Machine-learning estimates, not calculations

ML-estimated r²SCAN predicts that Lu interstitial migration in rutile GeO₂ (charge state +3) has a migration barrier of 1.51 eV.
estimated r²SCAN gives W interstitial migration in GaP (charge state +2) a migration barrier of 1.46 eV.
ML-HSE gives Ga on Te's site next to interstitial F in zinc-blende CdTe (F-43m) (remark: shallow levels aren't counted) a (-1/-2) thermodynamic transition level above the valence band edge of 0.97 eV.
ML-estimated HSE predicts that vanadium at an interstitial site paired with substitutional Pt in Si has an E_bind (energy released on pairing) for Pt_Si⁰ + vanadiumᵢ⁺¹ ⇌ (Pt_Si–vanadiumᵢ)⁺¹ of 1.24 eV.
ML-predicted HSE predicts that interstitial K next to interstitial vanadium (V, which isn't a vacancy) in beta-Ga2O3 (C2/m) has an E_bind (energy released on pairing) for Kᵢ⁺¹ + vanadiumᵢ⁰ ⇌ (Kᵢ–vanadiumᵢ)⁺¹ of 0.23 eV.
ML-estimated HSE gives As on Al's site next to Sn on Al's site in alpha-Al2O3 (R-3c) an E_bind (energy released on pairing) for As_Al⁰ + Sn_Al⁺¹ ⇌ (As_Al–Sn_Al)⁺¹ of 0.22 eV.
ML-r²SCAN predicts that vacancy-assisted diffusion of substitutional I on Ge sites in Ge (charge state -1) has a migration barrier of 1.42 eV.
ML-r²SCAN gives W interstitial migration in InP (charge state +2) a migration barrier of 1.26 eV.
ML-estimated HSE predicts that Ga on Zr's site next to interstitial O in monoclinic ZrO2 (P21/c) has an E_bind (energy released on pairing) for EF at midgap of 0.19 eV.
ML-estimated r²SCAN gives H interstitial migration in α-quartz SiO₂ (charge state +1) a migration barrier of 0.49 eV.
ML-HSE predicts that a Ti–Re defect pair (Ti_La–Re_La) in hexagonal La₂O₃ (remark: shallow levels aren't counted) has a (+2/+1) thermodynamic transition level above the valence band edge of 3.57 eV.
ML-estimated HSE gives Ag on Zr's site next to a vacancy of O in ZrSiO4 (I41/amd) an E_bind (energy released on pairing) for Ag_Zr⁻² + V_O⁺² ⇌ (Ag_Zr–V_O)⁰ of 2.38 eV.